Estimated by a model fitted to DFT

{"formula": "tetragonal Zr2Ni (101)/orthorhombic FeAl6 (100) interface", "xc": "ML-estimated r²SCAN+rVV10", "W_sep [J/m²]": 3.75}
{"formula": "P6/mmm LaCu2(10-11) on Pnma PdGe(101)", "xc": "ML-estimated r²SCAN+rVV10", "W_sep [J/m²]": 2.42}
{"formula": "orthorhombic TaB (010)/tetragonal AgAlTe2 (101) interface", "xc": "ML-estimated r²SCAN+rVV10", "remark": "this method failed a lab check: work of separation", "W_sep [J/m²]": 2.61}
{"formula": "Fm-3m Ca(111) on Immm Nb3B4(001)", "xc": "ML-estimated r²SCAN+rVV10", "W_sep [J/m²]": 2.16}
{"formula": "P21/m Bi2In4S9(100) on F-43m GaP(110)", "xc": "ML-estimated r²SCAN+rVV10", "W_sep [J/m²]": 0.69}
{"formula": "Ti-terminated Ti2SC (0001) (211 MAX structure)–Al (001) interface", "xc": "ML-estimated r²SCAN+rVV10", "remark": "this method has passed no lab check, and failed one on pairs that react", "W_sep [J/m²]": 3.91}
{"formula": "tetragonal TaMoN (001)/tetragonal BaZrN2 (001) interface", "xc": "ML-estimated r²SCAN+rVV10", "remark": "this method failed a lab check: work of separation", "W_sep [J/m²]": 0.79}
{"formula": "tetragonal Sn (101)/cubic BP (110) interface", "xc": "ML-estimated r²SCAN+rVV10", "remark": "this method failed a lab check: work of separation", "W_sep [J/m²]": 1.37}
{"formula": "orthorhombic WTe2 (001)/hexagonal NiSb (0001) interface", "xc": "ML-estimated r²SCAN+rVV10", "W_sep [J/m²]": 1.39}
{"formula": "Pm-3m VTc(110) on Im-3m Li(100)", "xc": "ML-estimated r²SCAN+rVV10", "W_sep [J/m²]": 2.37}
{"formula": "Pa-3 MgSe2(100) on Cmcm CaPtO3(011)", "xc": "ML-estimated r²SCAN+rVV10", "W_sep [J/m²]": 1.32}
{"formula": "hexagonal Hf2S (10-12)/tetragonal Ta2Ni (110) interface", "xc": "ML-estimated r²SCAN+rVV10", "W_sep [J/m²]": 4.2}
{"formula": "NbC (001) (rock salt structure)–Zr (0001) interface", "xc": "ML-estimated r²SCAN+rVV10", "remark": "this method has passed no lab check, and failed one on pairs that react", "W_sep [J/m²]": 3.5}
{"formula": "tetragonal Zr9S2 (101)/cubic Pb (110) interface", "xc": "ML-estimated r²SCAN+rVV10", "W_sep [J/m²]": 2.43}
{"formula": "hexagonal YCu5 (0001)/tetragonal Ta3B2 (110) interface", "xc": "ML-estimated r²SCAN+rVV10", "W_sep [J/m²]": 3.92}
{"formula": "cubic YZn (111)/tetragonal GeO2 (101) interface", "xc": "ML-estimated r²SCAN+rVV10", "remark": "this method failed a lab check: work of separation", "W_sep [J/m²]": 3.42}
{"formula": "Nb(110) on W-ended W2B(001) (CuAl2 structure)", "xc": "ML-estimated r²SCAN+rVV10", "remark": "this method has passed no lab check, and failed one on pairs that react", "W_sep [J/m²]": 5.7}
{"formula": "cubic Cu3Au (111)/rhombohedral Al2O3 (01-12) interface", "xc": "ML-estimated r²SCAN+rVV10", "remark": "this method failed a lab check: work of separation", "W_sep [J/m²]": 1.25}
{"formula": "hexagonal Ti2InN (0001)/cubic PtIn2 (111) interface", "xc": "ML-estimated r²SCAN+rVV10", "W_sep [J/m²]": 3}
{"formula": "tetragonal Y2BiO2 (001)/cubic BaO (100) interface", "xc": "ML-estimated r²SCAN+rVV10", "remark": "this method failed a lab check: work of separation", "W_sep [J/m²]": 1.31}
{"formula": "hexagonal HfB2 (0001)/cubic Au (111) interface", "xc": "ML-estimated r²SCAN+rVV10", "W_sep [J/m²]": 4.26}
{"formula": "cubic CaF2 (110)/cubic TmNiSb (110) interface", "xc": "ML-estimated r²SCAN+rVV10", "W_sep [J/m²]": 0.9}
{"formula": "cubic ZrN (100)/cubic CoSi2 (111) interface", "xc": "ML-estimated r²SCAN+rVV10", "W_sep [J/m²]": 2.41}
{"formula": "tetragonal Y2Ge2O7 (001)/cubic CdTe (110) interface", "xc": "ML-estimated r²SCAN+rVV10", "W_sep [J/m²]": 0.67}